Estimates from a network trained on simulations for real and hypothetical materials:

interface between W2B and 6H-SiC(0001); ML-r2SCAN with HSE06 band edges (remark: this method failed a lab check); φBn 0.95 eV
AlS homobilayer; ML-r2SCAN+rVV10 (remark: this method failed a lab check); energy per unit area required to separate the layers 0.225 J m⁻²